Machine-learning estimates, not calculations

compound	theory	remark	result
lithium sulfide (111) (Fm-3m) with a molybdenum (111) (Im-3m) overlayer	estimated r2SCAN+rVV10	this method failed a lab check: work of separation	work of interfacial separation 1.2 J m⁻²
Ti8C5 (0001) (R-3m) with a molybdenum digermanide (001) (Pnma) overlayer	estimated r2SCAN+rVV10	-	work of interfacial separation 4.1 J m⁻²
Si2CN4 (100) (Aea2) with a tungsten (110) (Pm-3n) overlayer	estimated r2SCAN+rVV10	this method failed a lab check: work of separation	work of interfacial separation 2.5 J m⁻²
nickel diantimonide (010) (Pnnm) with a zirconium dodecaboride (100) (Fm-3m) overlayer	estimated r2SCAN+rVV10	-	work of interfacial separation 1.4 J m⁻²
zinc tungstate (010) (P2/c) with a tantalum (110) (Im-3m) overlayer	estimated r2SCAN+rVV10	this method failed a lab check: work of separation	work of interfacial separation 2.2 J m⁻²
lanthanum oxide (0001) (P-3m1) with a nickel monoaluminide (110) (Pm-3m) overlayer	estimated r2SCAN+rVV10	this method failed a lab check: work of separation	work of interfacial separation 1 J m⁻²
Fm-3m Rh(111) on Pnma TcP3(100)	estimated r2SCAN+rVV10	this method failed a lab check: work of separation	work of interfacial separation 3.7 J m⁻²
Ca(111) on KCl(001) (rock salt structure)	estimated r2SCAN+rVV10	this method failed a lab check: a work of adhesion's change between two substrates	work of separation (WoS) 0.2 J m⁻²
VRh3 (110) (Pm-3m) with a LiTl (100) (Pm-3m) overlayer	estimated r2SCAN+rVV10	-	work of interfacial separation 2.8 J m⁻²
hafnium (0001) on yttrium phosphate (100)	estimated r2SCAN+rVV10	this method failed a lab check: a work of adhesion's change between two substrates	work of separation (WoS) 1.5 J m⁻²
lithium fluoride (100) (Fm-3m) with a magnesium metagermanate (110) (C2/c) overlayer	estimated r2SCAN+rVV10	-	work of interfacial separation 0.5 J m⁻²
beryllium oxide (10-10) (P63mc) with a lanthanum (100) (Fm-3m) overlayer	estimated r2SCAN+rVV10	this method failed a lab check: work of separation	work of interfacial separation 1 J m⁻²
iron disulfide (100) (Pa-3) with a SrPd2 (100) (Fd-3m) overlayer	estimated r2SCAN+rVV10	this method failed a lab check: work of separation	work of interfacial separation 1.7 J m⁻²
Ta3B2 (111) (P4/mbm) with a copper germanide (100) (Pmmn) overlayer	estimated r2SCAN+rVV10	-	work of interfacial separation 4 J m⁻²
lanthanum gallate (100) (Pnma) with an OsAs2 (010) (Pnnm) overlayer	estimated r2SCAN+rVV10	-	work of interfacial separation 1.5 J m⁻²
lead (111) on tantalum disilicide (10−11)	estimated r2SCAN+rVV10	this method has passed no lab check, and failed one on pairs that react	work of separation (WoS) 1.5 J m⁻²
NbIr3 (110) (Pm-3m) with a Hf3Ge (110) (P42/n) overlayer	estimated r2SCAN+rVV10	-	work of interfacial separation 6.4 J m⁻²
Fm-3m LiCl(100) on I222 Ag2BaSnS4(001)	estimated r2SCAN+rVV10	-	work of interfacial separation 0.3 J m⁻²
potassium fluoride (100) (Fm-3m) with a Hf2N2S (0001) (P-3m1) overlayer	estimated r2SCAN+rVV10	-	work of interfacial separation 0.5 J m⁻²
I4/mcm Ta2B(001) on C2/m Sr2Ru3O10(10-1)	estimated r2SCAN+rVV10	-	work of interfacial separation 6 J m⁻²
tantalum disulfide (0001) (P63/mmc) with a ScPt3 (111) (Pm-3m) overlayer	estimated r2SCAN+rVV10	-	work of interfacial separation 2.2 J m⁻²
Cmcm NiB(010) on I4/mmm Ba2ZrO4(001)	estimated r2SCAN+rVV10	this method failed a lab check: work of separation	work of interfacial separation 0.9 J m⁻²
terbium oxytelluride (102) (I4/mmm) with a Ru2Si (100) (Pnma) overlayer	estimated r2SCAN+rVV10	this method failed a lab check: work of separation	work of interfacial separation 2.2 J m⁻²
Pm-3n V3Si(100) on Fm-3m PbTe(100)	estimated r2SCAN+rVV10	this method failed a lab check: work of separation	work of interfacial separation 2.1 J m⁻²